ML-HSE predicts that a Zn interstitial (Zn_i) in orthorhombic Ba2ZnO3 in Cmc2_1, orthorhombic (remark: further charges may be stable) has a transition level above valence band (+1/0) of 3.00 eV.
ML-HSE gives F substituting for O (F_O) in trigonal neodymium dioxymonocyanamide in P-3m1, trigonal (remark: further charges may be stable; 4f levels left out) a transition level above valence band (+1/0) of 4.57 eV.
ML-r²SCAN+rVV10 with HSE06 band edges predicts that an I-site vacancy (V_I) in cubic Cs2ThI6 in Fm-3m, cubic (remark: further charges may be stable) has a transition level above valence band (+1/0) of 2.80 eV.
ML-r²SCAN with HSE06 band edges gives interstitial H in Cu2In2Se3S in C2 (remark: further charges may be stable) a transition level above valence band (+1/0) of 0.88 eV.